Estimated by a model fitted to DFT

ML-r2SCAN run on GaN (space group P63mc), migration of interstitial selenium, wurtzite, charge +2 finished: long-range migration barrier = 1.21 eV
surrogate HSE06 run on HfO2 (space group Pca21), As interstitial with charge +3, polar orthorhombic finished: migration energy = 2.24 eV